# Values estimated by a neural network for possibly hypothetical materials (not first-principles results)

ZnSr3Si2O8 (P-3m1) by ML-DFT-r2SCAN → hole mass 3.17 m_e
ordered K0.5Na1.5HfO3 (P63/mcm) by ML-DFT-r2SCAN → hole mass 3.01 m_e
Cd2MgC6N6 (P-1) by ML-DFT-r2SCAN → hole mass 3.13 m_e
AuCoNa2O4 (Amm2) by ML-r2SCAN+U → hole mass 4.4 m_e
PtPdI6 (C2/m) by ML-r2SCAN+rVV10 → hole mass 1.04 m_e
PtSrTeS6 (P-31c) by ML-DFT-r2SCAN → hole mass 2.37 m_e
MnSrF6 (R-3) by ML-DFT-r2SCAN → hole mass 10.6 m_e
Ag2B2SeS3 (C2) by ML-DFT-r2SCAN → hole mass 0.95 m_e
Si2SO6 (Ibam) by ML-DFT-r2SCAN → hole mass 4.2 m_e
Cu2MnI4 (Cm) by ML-r2SCAN+U+rVV10 → hole mass 1.59 m_e
Sn3O2F4 (P-1) by ML-r2SCAN+U → hole mass 1.75 m_e
B14H12O6Se3 (C2/c) by ML-r2SCAN+rVV10 → hole mass 4.1 m_e